Machine-learned estimates follow: all values approximate what the named method would give, and none is a calculation or measurement. Some random noise has been added.

Modelling In on Si's site next to interstitial Nb in zinc-blende SiGe (F-43m, an ordered alloy) with surrogate HSE, one finds that the complex binding energy for neutral pair from neutral constituents (> 0 is attractive) is about 1.27 eV.
For reference, the surrogate HSE binding energy (positive if they attract) (between neutral defects) for a Hf–Ti defect pair (Hfᵢ–Ti_{Ge}) in α-Ge is 1.70 eV.
Based on surrogate HSE, the E$_{bind}$ for neutral pair from neutral constituents (> 0 is attractive) for a defect pair of In on the Ge site and Re on the Ge site in zinc-blende Si$_{0.5}$Ge$_{0.5}$ (ordered alloy) is estimated at about 0.21 eV.
If surrogate HSE is used for a substitutional Ni impurity next to a substitutional Ba impurity in Si, the resulting pairing energy (neutral pair from neutral constituents, energy cost of separating the pair) is 1.3 eV.
Going by surrogate HSE, the association energy (neutral defects, positive = bound) for Ni on Si's site next to Sn on Si's site in diamond cubic Si (Fd-3m) should be 0.4 eV.
System: Ta incorporated on the Ge sublattice paired with P incorporated on the Ge sublattice in zinc-blende Si0.5Ge0.5 (long-range-ordered alloy); functional: surrogate HSE; pairing energy for neutral defects (positive means attraction): 1.0 eV.
Modelling one oxygen atom in an interstitial position attached to a monovacancy with two N substituted in its first shell in silicon-I (remark: all defects neutral) with surrogate HSE, one finds that the interstitial trapping energy is 2.9 eV.
The value we adopt for the surrogate HSE pairing energy (neutral pair from neutral constituents, energy cost of separating the pair) of the complex formed by a beryllium atom occupying a silicon lattice site and a lanthanum atom occupying a germanium lattice site (Be<sub>Si</sub>–La<sub>Ge</sub>) in zinc-blende SiGe (modeled as an ordered alloy) is about 1.7 eV.
We report the surrogate HSE E$_{bind}$ (positive = bound) for neutral pair from neutral constituents for Ca on Ge's site next to Hf on Si's site in zinc-blende SiGe (F-43m, an ordered alloy) as about 2.3 eV.
With surrogate HSE, the association energy (energy released on pairing) for neutral defects for the Mo–Sb complex (Mo_Si–Sb_Si) in silicon-I is 1.4 eV.
Density functional theory with surrogate HSE puts the binding energy for neutral pair from neutral constituents (positive = bound) for Se on Ge's site next to interstitial Pt in diamond-cubic Ge (Fd-3m) at 1.3 eV.
The value we adopt for the surrogate HSE pairing energy (isolated defects minus complex) for neutral pair from neutral constituents of the (Cd(Ge) + Hᵢ) complex in diamond-cubic Ge is 1.8 eV.
Question: For the (Au_Si + Sn_Ge) complex in zinc-blende SiGe (an ordered alloy), what is the binding energy (positive if they attract) (between neutral defects) in surrogate HSE? Answer: 0.43 eV.
Our surrogate HSE estimate of the pairing energy (> 0 is attractive) for neutral pair from neutral constituents for Cd on Si's site next to interstitial B in zinc-blende SiGe (F-43m, an ordered alloy) is 1.09 eV.
The predicted binding energy (positive if they attract) (between neutral defects) for Hf on Si's site next to interstitial Na in zinc-blende SiGe (F-43m, an ordered alloy), using surrogate HSE, is 0.89 eV.
Method: surrogate HSE; property: binding energy of the complex (isolated defects minus complex) for neutral pair from neutral constituents; structure: the (Agᵢ + H_Si) complex in zincblende Si₀.₅Ge₀.₅ (an ordered alloy); value: 2.69 eV.
